Estimates for ideal, clean interfaces

| Crystal | Functional | Remark | Interfacial work of separation [J/m^2] |
|---|---|---|---|
| R3̄c LaAlO₃ (112̄0) on top of Pm3̄m Sr₃BiN (110) | estimated r2SCAN+rVV10 | - | 1 |
| P63/mmc Mg(10-10) on Pnma CaSc2O4(100) | estimated r2SCAN+rVV10 | this method failed a lab check: work of separation | 0.9 |
| Cmcm TiSi2(010) on Fm-3m Ag(111) | estimated r2SCAN+rVV10 | - | 2.3 |
| P6/mmm LaGa₂ (0001) on top of F4̄3m ZnS (111)B | estimated r2SCAN+rVV10 | this method failed a lab check: work of separation | 2.1 |
| Ca (001) in contact with Ti-terminated TiB₂ (0001) | estimated r2SCAN+rVV10 | this method has passed no lab check, and failed one on pairs that react | 2.1 |
| Pnma Cr₃C₂ (001) on top of C2/m Sc₂Si₂O₇ (110) | estimated r2SCAN+rVV10 | this method failed a lab check: work of separation | 1.6 |
| P6/mmm LaZn₅ (0001) on top of P3̄1m Ta₂N (112̄1̄) | estimated r2SCAN+rVV10 | - | 3 |
| P6₃/mmc WSe₂ (0001) on top of Fm3̄m SrTe (100) | estimated r2SCAN+rVV10 | - | 0.3 |
| Cmcm NbB (001) on top of Im3̄m Ta (100) | estimated r2SCAN+rVV10 | - | 4.8 |
| Fm-3m Ir(111) on P6422 TaSi2(10-11) | estimated r2SCAN+rVV10 | - | 4.7 |
| P6̄m2 TaN (101̄0) on top of Fd3̄m LiZn (110) | estimated r2SCAN+rVV10 | - | 1.9 |
| P6̄m2 NbN (101̄1) on top of Fm3̄m Al (110) | estimated r2SCAN+rVV10 | - | 3 |
| P4₂/mnm MoO₂ (100) on top of P4/nmm ZrSiSe (001) | estimated r2SCAN+rVV10 | - | 0.3 |
| P63/mmc Ti2GaC(0001) on P6/mmm SrPd5(10-10) | estimated r2SCAN+rVV10 | - | 5 |
| I4/mcm Co₂B (101) on top of Pnma Sr₂Ge (001) | estimated r2SCAN+rVV10 | this method failed a lab check: work of separation | 2.1 |
| P6₃/mmc Os (101̄0) on top of Fm3̄m LaMg₃ (100) | estimated r2SCAN+rVV10 | - | 3.4 |
| P6̄m2 NbN (101̄1) on top of Fm3̄m Co₂MnSi (110) | estimated r2SCAN+rVV10 | - | 3.8 |
| Fm3̄m K₂PdCl₆ (111) on top of Cmce P (010) | estimated r2SCAN+rVV10 | - | 0.3 |
| P63/mmc Cd(0001) on R32 Ni3S2(01-12) | estimated r2SCAN+rVV10 | - | 1.7 |
| Pm3̄m MgPd (100) on top of P6₃/mmc C (0001) | estimated r2SCAN+rVV10 | - | 0.7 |
| Fm3̄m Cu (100) on top of P6̄m2 WC (112̄0) | estimated r2SCAN+rVV10 | - | 3.6 |
| Pnma SrSnO₃ (001) on top of P4̄m2 AlInP₂ (112) [zincblende (110)] | estimated r2SCAN+rVV10 | - | 1.8 |
| P6/mmm YB2(11-20) on C2221 BaNb2O6(021) | estimated r2SCAN+rVV10 | this method failed a lab check: work of separation | 1.7 |
| P4/mcc NbTe₄ (110) on top of P4̄2₁c Pd₄Se (110) | estimated r2SCAN+rVV10 | - | 1.9 |
| P6₃/mmc Co (0001) on top of Fd3̄m LiGa (111) | estimated r2SCAN+rVV10 | - | 2.5 |
| P6₃/mmc SrCuAs (101̄0) on top of Fm3̄m CaS (100) | estimated r2SCAN+rVV10 | - | 0.6 |
| Fm3̄m PrN (100) on top of R3̄c LaAlO₃ (011̄2) | estimated r2SCAN+rVV10 | - | 1.3 |
| Fm-3m Pb(110) on Fd-3m ZnGa2O4(110) | estimated r2SCAN+rVV10 | this method failed a lab check: work of separation | 0.9 |
| Cmcm YSi(001) on P6/mmm MgB2(10-11) | estimated r2SCAN+rVV10 | - | 1.9 |
| Pm3̄m SrTl (100) on top of I4₁md NbAs (001) | estimated r2SCAN+rVV10 | - | 2.7 |
| Pm-3m CoAl(110) on Fdd2 Sr3As4(110) | estimated r2SCAN+rVV10 | this method failed a lab check: work of separation | 1.5 |
| P2₁/m ZrTe₃ (001) on top of Fm3̄m Cu (111) | estimated r2SCAN+rVV10 | - | 1.2 |